Machine-learning estimates, not calculations

Formula; Symmetry; System; Method; Result
polar orthorhombic HfO2; -; Br substituting for O and Sr on the Hf sublattice side by side; surrogate HSE06; binding energy of the complex formed via Br_O(+1) + Sr_Hf(-2) → Br_O–Sr_Hf(-1) 0.8 eV
4H-SiC; -; Mg occupying one Si site as a nearest neighbour of one Ge atom in place of a host C atom; ML-HSE06; binding energy of the pair in charge state +2 1.43 eV
monoclinic ZrO2; -; nearest-neighbour pair of one Li atom in place of a host Zr atom and substitutional La on the Zr site; estimated HSE06; binding energy associated with La_Zr(-1) + Li_Zr(-3) → La_Zr–Li_Zr(-4) -0.17 eV
zinc-blende InP; -; Cd_In-F_i pair; ML-estimated HSE06; defect-pair binding energy for Cd_In(-1) + F_i(-1) → Cd_In–F_i(-2) -0.34 eV
wurtzite GaN; -; Ta_Ga-Ti_Ga pair; ML-HSE06; binding energy (positive if they attract) (Ta_Ga(+1) + Ti_Ga(+1) → Ta_Ga–Ti_Ga(+2)) -0.11 eV
rutile GeO2; P42/mnm; complex of a chlorine atom at an interstitial site and interstitial nitrogen; surrogate HSE06; charge-conserving binding energy for Cl_i(+1) + N_i(-1) → Cl_i–N_i(0) 1.82 eV
HfSiO4; I41/amd; complex of Al substituting for Si and a S atom occupying an O site; ML-estimated HSE06; binding energy (positive if they attract) (between neutral defects) 1.64 eV
ceria (CeO2); Fm-3m; interstitial Co next to interstitial vanadium (V, which isn't a vacancy); ML-estimated HSE; E_bind ((Co(i)-vanadium(i)) (q = 0) from Co(i) (q = 0) + vanadium(i) (q = 0), isolated defects minus complex) 0.86 eV
zinc-blende SiGe; F-43m; Bi_Si substitutional defect adjacent to one Au atom in place of a host Ge atom, an ordered alloy; surrogate HSE06; energy released by the reaction Au_Ge(0) + Bi_Si(+1) → Au_Ge–Bi_Si(+1) 0.49 eV
crystalline InGaZnO4, with Ga and Zn ordered in rows; -; In_Zn-V_Zn pair; ML-predicted HSE06; binding energy for all-neutral constituents 2.42 eV
cubic Sc2O3; -; V_O defect and As substituting for O on neighbouring sites; ML-estimated HSE06; defect-pair binding energy for As_O(-1) + v_O(+1) → As_O–v_O(0) 1.03 eV
bixbyite Y2O3; -; As on O's site next to a vacancy of Y; ML-HSE06; energy released by the reaction As_O(+4) + v_Y(0) → As_O–v_Y(+4) 7.05 eV